ML estimates for possibly hypothetical materials:

ML-r2SCAN+rVV10 predicts that Ba2SnS4 (Pnma) has an incompressibility of 35 GPa.

ML-r2SCAN+rVV10 predicts that Ca(111) on BaCu2O2(001), coincidence cell 2 (remark: this method failed a lab check) has a work per unit area to separate the interface into two free surfaces of 1.9 J/m^2.

ML-r2SCAN with HSE06 band edges predicts that F on O's site in SiO2 (I-42d) (remark: further charges may be stable) has a (+/0) charge transition level above the VBM of 5.0 eV.

ML-r2SCAN and HSE06 predicts that SrCaNd2Ga2O8 (P21) has an ε(0) of 18.

ML-r2SCAN+rVV10 predicts that a (0001)-oriented surface of AuPt3NaCs2Te6 (R-3m) has a valence band maximum below the vacuum level of 3.2 eV.

ML-r2SCAN+rVV10 predicts that a (12-1)-oriented surface of indium gallium aluminum phosphide In17GaAl18P36 (Pm) has a valence band maximum below the vacuum level of 5.7 eV.

ML-DFT-r2SCAN predicts that non-crystalline Hf28.7Si2.7Zr2O66.7 (remark: a learned potential made the glass) has a static relative permittivity ε_r of 18.

ML-r2SCAN and r2SCAN+rVV10 predicts that UC5O6N2H2 (I4mm) has an ε(0) of 5.3.

ML-HSE06 with spin–orbit coupling gives the Ge–In0.375Ga0.625P heterointerface (substrate: GaAs(001)) (remark: this method failed a lab check) a band offset VBM(first layer) − VBM(second layer) of 1.0 eV.

ML-DFT-HSE06 predicts that a P-for-Si substitution in BeAg2SiSe4 (I-4) (remark: further charges may be stable) has a (0/-) charge transition level above the VBM of 1.8 eV.

ML-r2SCAN+rVV10 gives a (10-2)-oriented surface of ZnSiF6·4H2O (P21/c) (from the bulk band edges) a valence band maximum below the vacuum level of 8.5 eV.

ML-r2SCAN with HSE06's shift predicts that non-crystalline Al24.6Ca13.2Ba6.1O56.1 (remark: a learned potential made the glass; this method failed a lab check) has an estimated E_Tauc of 5.3 eV.